{"compound": "β-Al1.5In0.25Ga0.25O3/β-(AlxGa1−x)2O3 (x = 0.375) heterojunction grown on β-Al0.75In0.25GaO3(010)", "method": "an ML model of a dielectric-dependent hybrid+SOC", "remark": "this method failed a lab check", "barrier height for holes going from β-Al1.5In0.25Ga0.25O3 to β-Al0.75Ga1.25O3 [eV]": -0.23}
{"compound": "BaZn2Si2O7", "space_group": "Pmn21", "method": "ML-DFT-r2SCAN", "average LTC at room temperature excluding isotope scattering, from r2SCAN Boltzmann transport calculations [W/m-K]": 1.98}
{"compound": "Ge/In0.375Al0.5625Ga0.0625As on GaAs(110)", "method": "ML-HSE06+SOC", "remark": "this method failed a lab check", "barrier height for electrons going from Ge to In0.375Al0.5625Ga0.0625As [eV]": 0.12}
{"compound": "monoclinic AlCs12Sb5", "space_group": "P2_1/m", "method": "ML-r2SCAN+rVV10", "hole mass [mₑ]": 3.15}
{"compound": "orthorhombic WKSbO6", "space_group": "Ima2", "system": "temperature: 300", "method": "ML-DFT-r2SCAN", "average LTC at room temperature excluding isotope scattering, from r2SCAN Boltzmann transport calculations [W/m-K]": 2.03}
{"compound": "AlSb(001)–Ta2Si interface", "method": "ML-r2SCAN with HSE06 band edges", "remark": "this method failed a lab check", "Φ_Bn [eV]": 0.96}
{"compound": "orthorhombic Ca2TiN", "space_group": "C222_1", "method": "ML-DFT-r2SCAN", "bulk elastic modulus [GPa]": 46.2}
{"compound": "Tl(0001)–Hf-terminated SrHfO3(101) (orthorhombic perovskite type) interface", "method": "ML-r2SCAN+rVV10", "remark": "this method failed a lab check", "reversible work per unit area to separate the interface into two free surfaces [J/m^2]": 0.66}
{"compound": "monoclinic Ir3Ta2MgSb3", "space_group": "Cc", "system": "C_Sb center", "method": "ML-DD-RSH-CAM", "remark": "further charges may be stable", "ε(1−/0) − E_v [eV]": 0.55}
{"compound": "a-Y0.7Hf0.3O1.41N0.16 deposited on single-layer WS2", "method": "ML-r2SCAN with hybrid band edges", "remark": "a learned potential made the glass; this method failed a lab check", "barrier height for electrons going from WS2 to Y0.7Hf0.3O1.41N0.16 [eV]": 2.90}
{"compound": "triclinic C14H10CuN2O8", "space_group": "P-1", "method": "ML-r2SCAN+rVV10", "estimated electronic band gap [eV]": 1.71}
{"compound": "monoclinic AlInLa2O6", "space_group": "P2_1/c", "method": "ML-DFT-r2SCAN", "estimated electronic band gap [eV]": 4.68}
{"compound": "monoclinic In2Zn3Te6", "space_group": "Cm", "system": "(100) surface", "method": "ML-r2SCAN+rVV10", "E_surf [J/m^2]": 0.46}
{"compound": "tetragonal Mg2SeS", "space_group": "I-42d", "system": "(110) surface", "method": "ML-DFT-r2SCAN", "ionization potential [eV]": 6.54}
{"compound": "orthorhombic AlAgMg", "space_group": "Amm2", "system": "(100) surface", "method": "ML-DFT-r2SCAN", "electron work function [eV]": 3.97}
{"compound": "YB6(110)/Ga2Se3(010) interface", "method": "ML-r2SCAN+rVV10", "remark": "this method failed a lab check", "work per unit area to separate the interface into two free surfaces [J/m^2]": 1.24}
{"compound": "orthorhombic PdBa2O3", "space_group": "C222", "system": "(100) surface", "method": "ML-DFT-r2SCAN", "ionization potential [eV]": 2.31}
{"compound": "orthorhombic FeP2", "space_group": "Pnnm", "method": "ML-r2SCAN+rVV10", "ε(0)": 29.0}
{"compound": "rhombohedral Al2AuDy", "space_group": "R-3m", "method": "ML-DFT-r2SCAN", "ħω_p [eV]": 3.66}
{"compound": "monoclinic CoW", "space_group": "P2_1/m", "system": "(11-1) surface", "method": "ML-DFT-PBEsol", "electron work function [eV]": 4.91}
{"compound": "hexagonal Ga2Mg3Sr", "space_group": "P6/mmm", "system": "(10-10) surface", "method": "ML-DFT-r2SCAN", "electron work function [eV]": 2.91}
{"compound": "tetragonal Ba13Si3PdPt9", "space_group": "I4mm", "method": "ML-DFT-r2SCAN", "estimated electronic band gap [eV]": 0.00}
{"compound": "GaAs(110)–ScGe interface", "method": "ML-DFT-r2SCAN", "interfacial energy [J/m^2]": -0.26}
{"compound": "Si–Se–S glass (4 at.% Si, 80 at.% Se and 16 at.% S)", "method": "ML-r2SCAN+D3", "remark": "a learned potential made the glass", "estimated bandgap energy with band tails omitted [eV]": 1.75}